Formula; Symmetry; Theory; Refractive index at 589 nm (across c)
magnesium indium chromium sulfide (Mg₂In₃CrS₈); R3̄m; ML-r²SCAN shifted to the HSE06 gap; 2.61
Y₂O₂(MoO₄); I4̄2m; ML-r²SCAN shifted to the HSE06 gap; 2.05
thallium zinc fluoride (TlZnF₆); P4/n; ML-r²SCAN+U shifted to the HSE06 gap; 2.15
NaGe; I41/acd; ML-r²SCAN shifted to the HSE06 gap; 4.56
CaAs₂O₆; P6₃/mcm; ML-r²SCAN shifted to the HSE06 gap; 1.83
silver tin hydride (Ag₂SnH₆); R3̄; ML-r²SCAN+U+rVV10 shifted to the HSE06 gap; 2.33
RbCeBr6; R-3; ML-r²SCAN+rVV10 shifted to the HSE06 gap; 2.24
KTc(MoO₄)₂; R3̄; ML-r²SCAN shifted to the HSE06 gap; 2.27
barium neptunium plutonium sulfide (Ba₃NpPu₃S₈); R3̄m; ML-r²SCAN+rVV10 shifted to the HSE06 gap; 2.64
copper manganese chloride (CuMnCl₆); R3̄m; ML-r²SCAN+U shifted to the HSE06 gap; 2.69
LaSb₇O₁₉; P321; ML-r²SCAN shifted to the HSE06 gap; 1.96
titanium copper oxide (Ti₂CuO₆); P4₂/mnm; ML-r²SCAN+U shifted to the HSE06 gap; 3.93
K2Li2SSe; P4mm; ML-r²SCAN+rVV10 shifted to the HSE06 gap; 2.00
Ca3MgIrO6; R-3c; ML-r²SCAN shifted to the HSE06 gap; 1.51
Ca4GeSi; P4/mmm; ML-r²SCAN shifted to the HSE06 gap; 4.13
Ca₂Mg(CO₃)₃; P3̄c1; ML-r²SCAN shifted to the HSE06 gap; 1.69
lithium gallium aluminum oxide (Li₂GaAlO₄); I4̄; ML-r²SCAN shifted to the HSE06 gap; 1.69
C5H9O2N; I4mm; ML-r²SCAN shifted to the HSE06 gap; 1.57
Li4Fe4GeSbO12; P-3; ML-r²SCAN+U shifted to the HSE06 gap; 2.13
thulium potassium telluride (TmKTe₂); P3̄m1; ML-r²SCAN+rVV10 shifted to the HSE06 gap; 2.87
Sr3Zr2TiF18; R-3m; ML-r²SCAN shifted to the HSE06 gap; 1.54
sodium magnesium silicide (Na₂MgSi); P6₃/mmc; ML-r²SCAN shifted to the HSE06 gap; 4.12
Tl₅BrF₄; R3̄m; ML-r²SCAN+rVV10 shifted to the HSE06 gap; 2.27